Rough figures, taken from calculations and perturbed at random

At the approximate HSE06 level, Cl on O's site next to interstitial H in α-Al2O3 [R-3c] (remark: a lower state of Cl_O–H_i(+3) may be missing) shows an E_bind for Cl_O (q = +1) + H_i (q = +1) + h⁺ → (Cl_O-H_i) (q = +3) (positive if bound) of 0.42 eV.
At the approximate HSE06 level, the Ga_Si–Au_Si complex in c-Si shows an E_bind for Au_Si (q = 0) + Ga_Si (q = -1) → (Au_Si-Ga_Si) (q = -1) (positive if bound) of 0.59 eV.